{"compound": "cubic ScAl3 (111)/MAX-phase V2GaC (0001)", "method": "ML-r2SCAN+rVV10", "remark": "this method failed a lab check", "separation work [J m⁻²]": 4.2}
{"compound": "trigonal Pr2O3 (0001)/cubic GaAs (111)B", "method": "ML-r2SCAN+rVV10", "remark": "this method failed a lab check", "separation work [J m⁻²]": 1.0}
{"compound": "tetragonal CoPt (001)/monoclinic As2Te3 (100)", "method": "ML-r2SCAN+rVV10", "remark": "this method failed a lab check", "separation work [J m⁻²]": 2.2}
{"compound": "Fm-3m Cs2ZrCl6(111) on P-31m PbSb2O6(10-11)", "method": "ML-r2SCAN+rVV10", "remark": "this method failed a lab check", "separation work [J m⁻²]": 0.3}
{"compound": "tetragonal PbF4 (001)/TiO2 (110) [P4_2/mnm]", "method": "ML-r2SCAN+rVV10", "remark": "this method failed a lab check", "separation work [J m⁻²]": 0.7}
{"compound": "monoclinic ZrTe3 (001)/orthorhombic KNbO3 (100), lattice match 2", "method": "ML-r2SCAN+rVV10", "remark": "this method failed a lab check", "separation work [J m⁻²]": 0.3}
{"compound": "tetragonal Y2BiO2 (001)/tetragonal Cu2CdSiTe4 (001)", "method": "ML-r2SCAN+rVV10", "remark": "this method failed a lab check", "separation work [J m⁻²]": 1.9}
{"compound": "hexagonal CuS (0001)/orthorhombic As2SO6 (001)", "method": "ML-r2SCAN+rVV10", "remark": "this method failed a lab check", "separation work [J m⁻²]": 0.4}
{"compound": "I41/amd TaBO4(110) on P-3m1 SrMg2As2(0001)", "method": "ML-r2SCAN+rVV10", "remark": "this method failed a lab check", "separation work [J m⁻²]": 0.7}
{"compound": "Cmcm LaRh(010) on F-43m ZnS(110)", "method": "ML-r2SCAN+rVV10", "remark": "this method failed a lab check", "separation work [J m⁻²]": 1.4}
{"compound": "MoSi2-type TaNi2 (001)/hexagonal AgCoO2 (0001)", "method": "ML-r2SCAN+rVV10", "remark": "this method failed a lab check", "separation work [J m⁻²]": 2.5}
{"compound": "Fd-3m LiZn(110) on P-4m2 AlInP2(112) [zincblende (110)]", "method": "ML-r2SCAN+rVV10", "remark": "this method failed a lab check", "separation work [J m⁻²]": 1.8}
{"compound": "rhombohedral InF3 (01-12)/hexagonal BaNiO3 (11-20)", "method": "ML-r2SCAN+rVV10", "remark": "this method failed a lab check", "separation work [J m⁻²]": 1.4}
{"compound": "orthorhombic SrRuO3 (100)/orthorhombic CrB (111), lattice match 3", "method": "ML-r2SCAN+rVV10", "remark": "this method failed a lab check", "separation work [J m⁻²]": 2.8}
{"compound": "L12 VIr3 (100)/orthorhombic CaSO4 (010)", "method": "ML-r2SCAN+rVV10", "remark": "this method failed a lab check", "separation work [J m⁻²]": 0.7}
{"compound": "P-6m2 InSe(0001) on R-3m SmSI(0001)", "method": "ML-r2SCAN+rVV10", "remark": "this method failed a lab check", "separation work [J m⁻²]": 0.2}